ML-r2SCAN+U gives CaMnTeO6 in C2 a formation energy of -2.0 eV per atom.
ML-HSE06, on the structure from r2SCAN+rVV10 predicts that Sn4Hf2TeSe2S5 in P1 has an electronic permittivity in HSE06 of 10.
ML-r2SCAN+rVV10 with HSE06 band edges gives hexagonal Co(0001) deposited on CuInSe2(101) (remark: this method failed a lab check) an electron barrier of 0.0 eV.
ML-r2SCAN predicts that Mo3Ru on amorphous SiO2 (remark: a learned potential made the glass; this method failed a lab check) has an effective work function of 4.1 eV.